Properties predicted by machine learning for materials that may not exist (not simulated directly).

La3ZnAlS7 (P63); ML-r²SCAN; m*h,∥c: 1.40 m_e